Crystal & Method & Remark & Static dielectric constant \\
\hline
a-Sb46Sn8In46 & ML-r²SCAN & a learned potential made the glass & 30.2 \\
amorphous 69.5TeO2–19.8La2O3–10.8TiO2 (mol%) & ML-r²SCAN & a learned potential made the glass & 18.6 \\
amorphous 46Ga2O3–54ZrO2 (mol%) & ML-r²SCAN & a learned potential made the glass & 15.5 \\
a-C51B25N18Si6 (ρ = 2.329 g/cm³) & ML-r²SCAN & a learned potential made the glass & 10.5 \\
amorphous Si74Co26 oxide & ML-r²SCAN & a learned potential made the glass & 4.88 \\
amorphous 40.8Al2O3–59.2ZrO2 (mol%) & ML-r²SCAN & a learned potential made the glass & 14.9 \\
a-C97Hf3 (ρ = 3.483 g/cm³) & ML-r²SCAN & a learned potential made the glass & 10.4 \\
amorphous 23.6In2O3–43.2MgO–11.5Ga2O3–21.6WO3 (mol%) & ML-r²SCAN & a learned potential made the glass & 14.0 \\
a-Si0.76B0.24O0.269N1.074 & ML-r²SCAN & a learned potential made the glass & 7.18 \\
amorphous Al49Hf40Si11 oxide & ML-r²SCAN & a learned potential made the glass & 11.9 \\
amorphous 62.1Al2O3–32Ta2O5–5.8HfO2 (mol%) & ML-r²SCAN & a learned potential made the glass & 11.8 \\
amorphous 79.5TiO2–12Ta2O5–8.4Ga2O3 (mol%) & ML-r²SCAN & a learned potential made the glass & 24.2 \\
amorphous Al31N55C14 at 2.341 g/cm³ & ML-r²SCAN & a learned potential made the glass & 8.5 \\
a-Ga38As29Se29S4 & ML-r²SCAN & a learned potential made the glass & 13.6 \\
amorphous P$_{0.53}$Si$_{0.2}$Al$_{0.15}$Y$_{0.12}$O$_{1.97}$N$_{0.1}$ & ML-r²SCAN & a learned potential made the glass & 5.65 \\
amorphous 47.2Bi2O3–37.4TeO2–15.4Ga2O3 (mol%) & ML-r²SCAN & a learned potential made the glass & 22.9 \\